Surrogate-model predictions

When orthorhombic Ru2Si(010)/cubic CdSe(110) is calculated with ML-r2SCAN+rVV10 (remark: this method failed a lab check: work of separation), the interface separation energy is 1.59 J m-2. We ran ML-r2SCAN+rVV10 on Nb(110) in contact with HfC(001) (remark: this method has passed no lab check, and failed one on pairs that react) and found that its work of interfacial separation per unit area is 3.3 J m-2. When orthorhombic ZrPtGe(001)/rock-salt TbAs(100) is calculated with ML-r2SCAN+rVV10, the interface separation energy is 1.87 J m-2. We ran ML-r2SCAN+rVV10 on C2/m Pt3Si(11-1) on P63/mmc WSe2(0001) (remark: this method failed a lab check: work of separation) and found that its interface separation energy is 1.06 J m-2.